Source of all values: a machine-learned model estimating the named method's output, not calculations or measurements. Some random noise has been added.

For the tungsten (bcc)/germanium(111) heterointerface hosting the Ag_i defect (remark: an idealized interface), the energy of segregation (dopant at the optimal interface site minus dopant in the semiconductor) expected from estimated DFT (r2SCAN) is -1.77 eV.
Density functional theory with estimated DFT (r2SCAN) puts the relaxed work of separation for titanium nitride (001) on N-terminated ε-Fe2N-structured ditantalum nitride (-12-11) with nitrogen at a coverage of 0.58 ML between them (remark: not checked against measurements) at 0.2 J m⁻².
For interstitial Mo next to interstitial Ru in elemental silicon-I, the estimated hybrid DFT (HSE06) binding energy (positive if they attract) (between neutral defects) is 1.0 eV.
When one chlorine atom in an interstitial position at the interface of silicon(111) with an overlayer of Er5Si3 (remark: an idealized interface) is treated with estimated DFT (r2SCAN), the interface segregation energy (lowest-energy interface site minus semiconductor bulk site) is -7.22 eV.
In estimated hybrid DFT (HSE06), the binding energy Eb (energy cost of separating the pair) for neutral pair from neutral constituents associated with the (Sb_N–Fe_i) defect complex in h-BN (P6_3/mmc) is about 0.6 eV.
Estimated hybrid DFT (HSE06) puts the association energy for neutral defects (positive if bound) for Pd_i–Bi_Si in hafnium silicate (I41/amd, No. 141) at 2.1 eV.
The table lists the estimated hybrid DFT (HSE06) pair binding energy (energy cost of separating the pair) for neutral defects for B on Ge's site next to Br on Si's site in zinc-blende SiGe (F-43m, an ordered alloy) as 1.67 eV.
Turning to a Zn–Nb defect pair (Zn(Si)–Nb(i)) in diamond cubic silicon (Fd-3m), the estimated hybrid DFT (HSE06) Eb (neutral defects, energy released on pairing) amounts to 2.09 eV.
With estimated hybrid DFT (HSE06), the association energy for neutral pair from neutral constituents (isolated defects minus complex) for the Pd_{i}–Li_{Sn} pair in α-tin monoxide (P4/nmm) is 0.5 eV.
What does estimated r2SCAN+rVV10 give for the relaxed work of separation (cost per unit area of detaching the film, with the impurity on the more favourable face) of the CuAu(101)/FeB-structured titanium monosilicide (210) interface with chlorine at 0.14 monolayer coverage (remark: this method has passed no lab check, and failed one on pairs that react)? 1.24 J m⁻².
Estimated DFT (r2SCAN) predicts the segregation energy per atom (most stable interface position minus a position inside the semiconductor) for the Sb_Si substitutional defect at the interface of platinum on SiGe(100) (remark: an idealized interface) to be -1.16 eV.
With the estimated DFT (r2SCAN) functional, the minimum segregation energy (interface minus semiconductor interior, at the most favourable site) for the Y2Au/germanium(100) heterointerface hosting the niobium interstitial (remark: an idealized interface) works out to -2.4 eV.
Estimated hybrid DFT (HSE06) pair binding energy for neutral defects (energy cost of separating the pair) for a defect pair of the gold interstitial and a germanium vacancy in Ge (germanium): 3.2 eV.
According to estimated DFT (r2SCAN), the separation energy per unit area (after relaxation, impurity kept on the side that minimizes the energy) for platinum(001)/X1 oxyorthosilicate-structured lanthanum oxyorthosilicate (100) with 1.2e15 fluorine atoms per square centimetre between film and substrate (remark: not checked against measurements) equals about 0.98 J m⁻².
